ML-DFT-HSE06 gives ZnSb4O9 (P2_1, no. 4) a predicted energy gap of 3.33 eV.
ML-DFT-r2SCAN predicts that Ti3V3Pd2 intermetallic (Pmm2, no. 25) has a predicted energy gap of 0.00 eV.
ML-r2SCAN with HSE06 band edges gives the PdSb2/diamond (001) contact (remark: this method failed a lab check) an Ec − EF at the interface of 4.39 eV.
ML-HSE06 + spin-orbit coupling gives the Al0.0625In0.9375As/Ga0.0625Al0.9375Sb interface, strained to In0.75Al0.25As (001) (remark: this method failed a lab check) a ΔEc (Al0.9375Ga0.0625Sb relative to In0.9375Al0.0625As) of 1.13 eV.
ML-r2SCAN+U+rVV10 predicts that Cs2MnBr4 (Pnma) has a hole effective mass of 4.2 mₑ.
ML-r2SCAN with HSE06 band edges predicts that a missing P atom in chalcopyrite-type BeSiP2 (remark: further charges may be stable) has a charge-state transition level (0/-) referenced to the VBM of 1.68 eV.
ML-r2SCAN+rVV10 with HSE06 band edges predicts that the Re (10-10)–1L GaTe interface (remark: this method failed a lab check) has an Ec − EF at the interface of 0.86 eV.
ML-r2SCAN+rVV10 with HSE06 band edges gives hexagonal InN (11-20)/loellingite FeAs2 (010) a ΔEv (InN relative to FeAs2) of -0.52 eV.
ML-DFT-r2SCAN gives calcium scandium sulfide (CaSc2S4) (Fddd, no. 70) (absolute temperature 300 K) a lattice thermal conductivity without isotope scattering of 3.15 W/(m K).
ML-DFT-r2SCAN gives CeMn4BeCu2Te (Fm-3m, no. 225) a plasma energy of 1.93 eV.
ML-r2SCAN+rVV10, quasi-harmonic to first order gives BeSc4Sb4Se (R3m) an average linear CTE at 300 K (r2SCAN) of 10.8 ppm/K.
ML-DFT-HSE06 predicts that zinc tin chloride (ZnSn2Cl6) (P-1, no. 2) has a predicted energy gap of 4.15 eV.
ML-HSE06 + spin-orbit coupling predicts that the Ga0.5Al0.5P/GaSb0.9375As0.0625 interface, strained to In0.6875Al0.3125P (001) (remark: this method failed a lab check) has a ΔEv (Al0.5Ga0.5P relative to GaAs0.0625Sb0.9375) of -1.40 eV.
ML-r2SCAN with hybrid band edges predicts that the Y2Hf2O7/GaN insulator-semiconductor interface (remark: a learned potential made the glass; this method failed a lab check) has an electron injection barrier of 1.68 eV.
ML-DFT-r2SCAN predicts that rubidium barium oxide (Rb6BaO4) (P6_3mc, no. 186) has a r2SCAN electronic dielectric constant of 3.27.
ML-r2SCAN+rVV10 with HSE06 band edges gives Im-3m Nb(110) on C2/m Ga2O3(100) (remark: this method failed a lab check) an Ec − EF at the interface of 0.06 eV.